Estimates for ideal, clean interfaces

At the surrogate r²SCAN+rVV10 level, trigonal CuScS₂(11-20) on a tetragonal GeO₂(110) substrate shows a work of separation of 1.26 J/m².
According to surrogate r²SCAN+rVV10, hexagonal La(0001) on a hexagonal MoSe₂(0001) substrate (remark: this method failed a lab check: work of separation) has a work of separation of 1.26 J/m².